Surrogate-model predictions

β-Si3N4, nearest-neighbor pair of a Mn interstitial and Ge on the Si site
functional: ML-HSE06
remark: shallow levels aren't counted
distance of the +1/0 level below the conduction band: 2.75 eV